At the ML-DFT-r2SCAN level, NaLiMnN2 [P-1, no. 2] (temperature: 300) shows a direction-averaged phonon thermal conductivity of the isotopically pure crystal at 300 K from the Boltzmann transport equation with r2SCAN of 6 W m⁻¹ K⁻¹. According to ML-DFT-r2SCAN, Ga2TaO5 [Pc, no. 7] (temperature: 300) has a direction-averaged phonon thermal conductivity of the isotopically pure crystal at 300 K from the Boltzmann transport equation with r2SCAN of 2.6 W m⁻¹ K⁻¹. At the ML-DFT-r2SCAN level, C3H7NO5 [Cc, no. 9] (at 300 K) shows a lattice thermal conductivity κ_pure of isotopically pure material of 1.5 W m⁻¹ K⁻¹. According to ML-DFT-r2SCAN, Nd3ScO7 [Amm2] (at 300 K) has a lattice thermal conductivity κ_pure of isotopically pure material of 4 W m⁻¹ K⁻¹. According to ML-r²SCAN+rVV10, HfGeTe4 [Cmc21] has a direction-averaged phonon thermal conductivity of the isotopically pure crystal at 300 K from the Boltzmann transport equation with r2SCAN of 3 W m⁻¹ K⁻¹. At the ML-DFT-r2SCAN level, Ag2BeGeTeS3 [P21/m, no. 11] shows a direction-averaged phonon thermal conductivity of the isotopically pure crystal at 300 K from the Boltzmann transport equation with r2SCAN of 0.7 W m⁻¹ K⁻¹. According to ML-DFT-r2SCAN, TlPN2 [I-42d] has a direction-averaged phonon thermal conductivity of the isotopically pure crystal at 300 K from the Boltzmann transport equation with r2SCAN of 6 W m⁻¹ K⁻¹. According to ML-DFT-r2SCAN, Ta2Te2O11 [Imm2, no. 44] (at 300 K) has a lattice thermal conductivity κ_pure of isotopically pure material of 11 W m⁻¹ K⁻¹. At the ML-r²SCAN+U level, AgCrF5 [C2/m, no. 12] (at 300 K) shows a lattice thermal conductivity κ_pure of isotopically pure material of 2.6 W m⁻¹ K⁻¹. At the ML-DFT-r2SCAN level, Cs2PrY3SnTe4S6 [Pnma] (at 300 K) shows a lattice thermal conductivity κ_pure of isotopically pure material of 0.9 W m⁻¹ K⁻¹. At the ML-DFT-r2SCAN level, KNaZnIn2O5 [P3m1] (at 300 K) shows a lattice thermal conductivity κ_pure of isotopically pure material of 7 W m⁻¹ K⁻¹. At the ML-DFT-r2SCAN level, La3BiO6 [R-3, no. 148] (at 300 K) shows a lattice thermal conductivity κ_pure of isotopically pure material of 2.5 W m⁻¹ K⁻¹. At the ML-DFT-r2SCAN level, Mg6GaBi2Sb10As5 [Cmm2, no. 35] (at 300 K) shows a lattice thermal conductivity κ_pure of isotopically pure material of 2.7 W m⁻¹ K⁻¹. According to ML-DFT-r2SCAN, MgZnSi2Ag4Te4Se4 [P-1, no. 2] has a direction-averaged phonon thermal conductivity of the isotopically pure crystal at 300 K from the Boltzmann transport equation with r2SCAN of 0.4 W m⁻¹ K⁻¹. At the ML-DFT-r2SCAN level, EuMg7Ga8Al8O32 [C2, no. 5] (at 300 K) shows a lattice thermal conductivity κ_pure of isotopically pure material of 11 W m⁻¹ K⁻¹. According to ML-r²SCAN+rVV10, SrAgScSe2S [Cmcm, no. 63] (temperature: 300) has a direction-averaged phonon thermal conductivity of the isotopically pure crystal at 300 K from the Boltzmann transport equation with r2SCAN of 1.6 W m⁻¹ K⁻¹. At the ML-r²SCAN+rVV10 level, Cs5Rb5Ge4Te3 [F-43m, no. 216] (at 300 K) shows a lattice thermal conductivity κ_pure of isotopically pure material of 0.28 W m⁻¹ K⁻¹. According to ML-DFT-r2SCAN, Ca3Sn2O7 [Cmc21, no. 36] has a direction-averaged phonon thermal conductivity of the isotopically pure crystal at 300 K from the Boltzmann transport equation with r2SCAN of 5 W m⁻¹ K⁻¹. According to ML-r²SCAN+rVV10, Sn2Te5S13 [I-4, no. 82] (temperature: 300) has a direction-averaged phonon thermal conductivity of the isotopically pure crystal at 300 K from the Boltzmann transport equation with r2SCAN of 0.7 W m⁻¹ K⁻¹. According to ML-r²SCAN+U+rVV10, TaV3Co2O12 [Pmn21, no. 31] (at 300 K) has a lattice thermal conductivity κ_pure of isotopically pure material of 2.5 W m⁻¹ K⁻¹. At the ML-r²SCAN+rVV10 level, La2Cd7In7Sb7S10 [P21/c] (at 300 K) shows a lattice thermal conductivity κ_pure of isotopically pure material of 1.4 W m⁻¹ K⁻¹. At the ML-DFT-r2SCAN level, RbLiZnSe2 [I-4m2, no. 119] shows a direction-averaged phonon thermal conductivity of the isotopically pure crystal at 300 K from the Boltzmann transport equation with r2SCAN of 2.1 W m⁻¹ K⁻¹. At the ML-DFT-r2SCAN level, La2HfSiO7 [Pm] (at 300 K) shows a lattice thermal conductivity κ_pure of isotopically pure material of 1.9 W m⁻¹ K⁻¹. At the ML-r²SCAN+U level, Sr3Mn2CoF12 [P1, no. 1] (at 300 K) shows a lattice thermal conductivity κ_pure of isotopically pure material of 1.1 W m⁻¹ K⁻¹. According to ML-DFT-r2SCAN, NdZr2Co2NiSb3 [Imm2] has a direction-averaged phonon thermal conductivity of the isotopically pure crystal at 300 K from the Boltzmann transport equation with r2SCAN of 9 W m⁻¹ K⁻¹. At the ML-DFT-r2SCAN level, CdIrMo3O12 [P63/m] (at 300 K) shows a lattice thermal conductivity κ_pure of isotopically pure material of 1.5 W m⁻¹ K⁻¹. At the ML-DFT-r2SCAN level, BaMg2NiH8 [P-1, no. 2] (at 300 K) shows a lattice thermal conductivity κ_pure of isotopically pure material of 2.5 W m⁻¹ K⁻¹. According to ML-r²SCAN+U, CuFe(CO3)2 [P-1, no. 2] (at 300 K) has a lattice thermal conductivity κ_pure of isotopically pure material of 6 W m⁻¹ K⁻¹. According to ML-r²SCAN+rVV10, Ca23Si12 [Immm, no. 71] (temperature: 300) has a direction-averaged phonon thermal conductivity of the isotopically pure crystal at 300 K from the Boltzmann transport equation with r2SCAN of 1.9 W m⁻¹ K⁻¹. According to ML-DFT-r2SCAN, BeHg2CdTe4 [I-4, no. 82] (temperature: 300) has a direction-averaged phonon thermal conductivity of the isotopically pure crystal at 300 K from the Boltzmann transport equation with r2SCAN of 0.9 W m⁻¹ K⁻¹. According to ML-DFT-r2SCAN, CeSi3F16 [R3m, no. 160] (at 300 K) has a lattice thermal conductivity κ_pure of isotopically pure material of 1.2 W m⁻¹ K⁻¹. At the ML-DFT-r2SCAN level, ZnPtO2 [P42/mmc, no. 131] (temperature: 300) shows a direction-averaged phonon thermal conductivity of the isotopically pure crystal at 300 K from the Boltzmann transport equation with r2SCAN of 35 W m⁻¹ K⁻¹.